Machine-learning estimates, not calculations

## o-HfO2 [Pca21], defect pair of Mg on the Hf site and Re on the Hf site
estimated HSE06 hybrid DFT results
remark: shallow levels aren't counted
transition level ε(−4/−5) measured down from the CBM: 0.57 eV